crystal; space group; functional; remark; predicted electronic band gap E_g with SOC included [eV]
La₃Pd₄Sn₆; Pnma, no. 62; ML-DFT-r2SCAN; -; 0.00
Sr11Ta6S26; P1; ML-r2SCAN+rVV10; -; 1.33
CsNa₄AgSb₂; R-3m, no. 166; ML-DFT-HSE06; -; 1.10
YAu₂Ga₂; I4/mmm, no. 139; ML-DFT-r2SCAN; -; 0.00
La₆Mg₅AlSn₄Rh₄; C2, no. 5; ML-DFT-r2SCAN; -; 0.00
C₁₆Al₄F₁₀O₄; P-1, no. 2; ML-DFT-HSE06; -; 2.45
AlTaMo₂O₈; P2/c, no. 13; ML-r2SCAN+U; -; 1.38
PdPt₂Al₂; R-3m, no. 166; ML-DFT-r2SCAN; -; 0.00
La₈Sn₅Sb; I-4, no. 82; ML-DFT-r2SCAN; -; 0.00
Y₃TaRh₄; P4/mmm, no. 123; ML-DFT-r2SCAN; -; 0.00
NaAgSb₂; P2₁/m, no. 11; ML-r2SCAN+rVV10; -; 0.01
HfTiO4; Pca21; ML-DFT-HSE06; -; 4.57
samarium sesquioxide; C2/m, no. 12; ML-DFT-r2SCAN; 4f levels left out; 4.29
Hf₃GeO₈; I-42m, no. 121; ML-DFT-r2SCAN; -; 5.26
SrHg₂Ag₂; C2/m, no. 12; ML-DFT-r2SCAN; -; 0.00
Cd3Ga2Se6; Cm; ML-DFT-HSE06; -; 1.53